Estimates, from a fitted model

Columns: ML-estimated lattice parameter c [nm]; ML-estimated bulk modulus B [gigapascals]; ML-estimated Debye temperature [K]; ML-estimated thermal conductivity [W/(m K)]
GdZnAu [P63/mmc]: 0.508 80 200 14.9
tetragonal Ca$_{0.8}$Rh$_2$Si$_2$Sm$_{0.2}$ [I4/mmm]: 0.972 140 410 27.4
trigonal Eu$_{0.5}$Ba$_{0.5}$Cd$_2$As$_2$ [P$\bar{3}$m1]: 1.055 49 220 1.77
RhDyCl5 [P4/mmm]: 0.856 21 190 1.08
tetragonal GdGeSi [I4/mmm]: 0.927 80 300 15.3
tetragonal Rb$_{0.8}$Fe$_{1.6}$SeS$_{0.96}$Te$_{0.04}$ [I4/m]: 0.881 26 200 1.55
hexagonal Ga$_6$LuMn$_6$ [P6/mmm]: 0.526 110 390 9.5
Bi3.08Te1.9O0.92Se0.1 [P-3m1]: 1.958 46 150 0.54
HoMnGa0.7Sb0.3 [P-62m]: 0.4175 73 280 2.20
trigonal CdNb$_2$O$_6$ [P$\bar{3}$1m]: 0.688 140 410 2.92
tetragonal CuGa$_{0.66}$In$_{0.34}$Te$_2$ [I$\bar{4}$2d]: 1.311 47 210 3.58
tetragonal NaFe$_{1.632}$Ba$_{0.068}$As$_2$ [I4/mmm]: 1.227 45 240 2.42
tetragonal As$_2$GaRh [P4/nmm]: 0.880 120 320 9.5
tetragonal Ba$_2$CuS$_7$Sn$_2$ [P$\bar{4}$2$_1$m]: 0.715 40 230 0.89
Sr0.9955Nd0.003Ti0.4Hf0.6O3 [I4/mcm]: 0.886 160 480 4.00
trigonal Cs$_3$F$_9$Tb$_2$ [P$\bar{3}$m1]: 0.875 29 200 1.22